crystalline Ta3BaN4 on amorphous HfO2 by ML-r²SCAN (remark: a learned potential made the glass) => unrelaxed work of separation 1.74 J/m²
amorphous Si50Mg33Sr17 oxynitride with 15% N by an ML model of a learned potential => density 3.08 g/cm³
AlₓGa₁₋ₓN (x = 0.4375)–InₓAl₁₋ₓN (x = 0.1875) heterointerface (substrate: Al₀.₃₇₅Ga₀.₆₂₅N(101̄0)) by ML-HSE06+SOC (remark: this method failed a lab check) => hole barrier from the first layer into the second -0.01 eV
NiO2 [P-3m1], interstitial H by ML-r2SCAN+rVV10 with HSE06 band edges (remark: further charges may be stable) => transition level above valence band (+1/0) 1.72 eV
Sc20Mn5Ni9Pd6 [R3m] by ML-r²SCAN => formation energy -0.48 eV/atom
Li(110) on LaInO3(010) (orthorhombic perovskite structure) by ML-r2SCAN+rVV10 with HSE06 band edges => electron barrier 0.92 eV
tetragonal BaHfN₂(001) grown on rhombohedral LiRhO₂(0001) by ML-r2SCAN+rVV10 (remark: this method failed a lab check) => work of separation 1.52 J/m²
BaHfSe₃ (100) [Pnma, No. 62], from the bulk band edges by ML-HSE => ionization energy 6.06 eV